Estimates, from a fitted model

For each compound: ML-estimated heat conductivity [W/(cm K)]; ML-estimated ΔH_f [eV/atom]
Al0.2NbSnCo0.8 is 0.0330 -0.28
Pnma SrPdO2 is 0.0451 -1.92
BeAl1.96Fe0.04O4 is 0.243 -3.38
LiNi$_{0.46}$Mn$_{1.54}$O$_4$ is 0.0344 -1.96
I4$_1$/acd NdPSe$_4$ is 0.0125 -1.04
Zn$_8$Pd$_3$Se$_2$S$_{12}$ is 0.0256 -0.70
AlGe$_2$HO$_6$ is 0.054 -2.21
Be$_{0.02}$Cd$_{0.98}$Te is 0.0326 -0.49
LiYSiS4 is 0.0170 -1.60
TlCl3 is 0.0077 -0.82
TiSnSe$_4$ is 0.0173 -0.80
Fddd Cs$_2$TaAgSe$_4$ is 0.0057 -1.05
RbLa$_{0.82}$Lu$_{0.18}$F$_4$ is 0.0196 -3.99
Sn$_{0.285}$Ge$_{0.665}$Se is 0.0081 -0.34
Si3Hg2Br14Cl2 is 0.00472 -0.88
Sm$_2$Ir$_3$S$_9$ is 0.053 -1.10